Estimates, from a fitted model

# ML-estimated enthalpy of formation ΔH_f [eV/atom]; ML-estimated highest optical phonon frequency [cm⁻¹]
Mo₂Dy is 0.01, 286
V₂Ni₃S₈ is -0.71, 459
Fe₂SrS₄ is -1.07, 418
OAl is -2.82, 710
MgB is -0.17, 762
CuAl₆ is -0.09, 347
As2Se5 is -0.08, 300
Hf₀.₂₆La₀.₇₄O₁.₉ is -3.77, 714
CsH₃F₄ is -2.04, 2059
Ru6O5 is -0.61, 603
BiBeF₅ is -2.82, 763
LuCd3Br9 is -1.37, 210
TbNd5O9 is -3.75, 564
LiGaCH₂O₅ is -1.75, 3101
Li3FeF6 is -2.95, 646
Mo₀.₂W₀.₈N₀.₉₈ is -0.32, 586
Ga₄HfH₂O₉ is -2.32, 1702
CdCu₄P₃.₇Br₂.₃ is -0.35, 385
MoLi₂Na₂O₅ is -2.16, 836
Cs₂BeF₄ (cesium tetrafluoroberyllate) is -3.32, 725
NiRu2 is 0.06, 259
TiAsIr is -0.88, 264
P₂CuO₄ is -1.84, 1162
BiSe₀.₁S₀.₉I is -0.40, 287